Estimated by a model fitted to DFT

When the 0 state of Se_int in ZrO2 (tetragonal) is calculated with surrogate r2SCAN, the activation energy for migration is 1.03 eV.

We ran ML-estimated r2SCAN on Mo on interstitial sites with charge +1 in GeO2 (rutile) and found that its long-range migration barrier is 1.39 eV.

We ran ML-estimated r2SCAN on migration of interstitial Cd in SiC (space group F-43m) (3C, charge +2) and found that its migration enthalpy is 2.05 eV.

We ran ML-estimated r2SCAN on F-site O with an adjacent F vacancy carrying total charge -2 in YF3 (space group Pnma) (orthorhombic) and found that its migration enthalpy is 1.45 eV.